ML-r2SCAN predicts that the (110) surface of Zr6Al3Fe5Co6Au in Imm2 has a WF of 3.7 eV. ML-r2SCAN predicts that the (110) surface of Ni5CoS8 in F-43m has a WF of 5.6 eV.